Surrogate-model predictions

Crystal & Theory & Remark & Work of separation [J m-2] \\
\hline
film of TiSi$_2$(010) (Cmcm) on GeAsSe(001) (Pnna) & ML-estimated r²SCAN+rVV10 & this method failed a lab check: work of separation & 1.44 \\